Approximate values from a learned model for possibly hypothetical materials (not simulated directly):

With ML-RPBE, we obtain for the (103) surface of YFe2Ge2 in I4/mmm an adsorption energy of O by RPBE of -0.55 eV.

Calculations on the (21-30) surface of hexagonal TiTaS2 in No. 187 with ML-RPBE yield an adsorption energy of H by RPBE of -0.82 eV.

With ML-BEEF-vdW, on RPBE's structures, we obtain for the (211) surface of cubic PdAg3 in No. 221 an adsorption energy of S by BEEF-vdW of -0.82 eV.

With ML-RPBE, we obtain for the (10-10) surface of hexagonal Mg3Zr2Pb3 in No. 193 an adsorption energy of H by RPBE of -0.61 eV.